Surrogate-model predictions

Calculations on the WSi2(001) [I4/mmm]/TiN(100) [Fm-3m] interface with ML-estimated r2SCAN+rVV10 yield a separation work of 1.7 J/m^2.
With ML-estimated r2SCAN+rVV10, we obtain for the TiTc(111) [Pm-3m]/Sr(0001) [P63/mmc] interface a separation work of 2.4 J/m^2.
With ML-estimated r2SCAN+rVV10, we obtain for Fm-3m RbCl(110) on I41/amd HfSiO4(101) a separation work of 1.2 J/m^2.
Calculations on Pnma Ru2Si(100) on P-43m Cu3TaS4(110) with ML-estimated r2SCAN+rVV10 (remark: this method failed a lab check: work of separation) yield a separation work of 2.1 J/m^2.
Calculations on R-3m As(0001) on Pnma PdSi(101) with ML-estimated r2SCAN+rVV10 yield a separation work of 1 J/m^2.
With ML-estimated r2SCAN+rVV10, we obtain for Cmcm YGe3(001) on P-3m1 CaMg2Bi2(0001) (remark: this method failed a lab check: work of separation) a separation work of 1.1 J/m^2.
Calculations on Na(110) on Mg-ended MgB2(0001) (aluminium diboride structure) with ML-estimated r2SCAN+rVV10 (remark: this method has passed no lab check, and failed one on pairs that react) yield an ideal work of separation (W_sep) of 0.8 J/m^2.
With ML-estimated r2SCAN+rVV10, we obtain for a film of Pb(001) on NbO(110) (remark: this method has passed no lab check, and failed one on pairs that react) an ideal work of separation (W_sep) of 1.8 J/m^2.
With ML-estimated r2SCAN+rVV10, we obtain for the YRh2(111) [Fd-3m]/NbAs(001) [I41md] interface a separation work of 3.4 J/m^2.
With ML-estimated r2SCAN+rVV10, we obtain for the Fe3Al(100) [Fm-3m]/GaN(100) [F-43m] interface (remark: this method failed a lab check: work of separation) a separation work of 4.5 J/m^2.
With ML-estimated r2SCAN+rVV10, we obtain for the Ni2Si(001) [Pnma]/GaSb(100) [F-43m] interface (remark: this method failed a lab check: work of separation) a separation work of 1.9 J/m^2.
Calculations on the GdTaO4(001) [P2/c]/NaN3(01-12) [R-3m] interface with ML-estimated r2SCAN+rVV10 yield a separation work of 0.8 J/m^2.
With ML-estimated r2SCAN+rVV10, we obtain for the V3Si(110) [Pm-3n]/InP(110) [F-43m] interface (remark: this method failed a lab check: work of separation) a separation work of 3.4 J/m^2.
Calculations on the ThN(100) [Fm-3m]/SrH2(100) [Pnma] interface with ML-estimated r2SCAN+rVV10 (remark: this method failed a lab check: work of separation) yield a separation work of 1.2 J/m^2.
With ML-estimated r2SCAN+rVV10, we obtain for the SrIn2O4(001) [Pnma]/NaF(100) [Fm-3m] interface a separation work of 0.8 J/m^2.
Calculations on Immm V3B4(001) on P-62m CaAgAs(10-10) with ML-estimated r2SCAN+rVV10 (remark: this method failed a lab check: work of separation) yield a separation work of 2.8 J/m^2.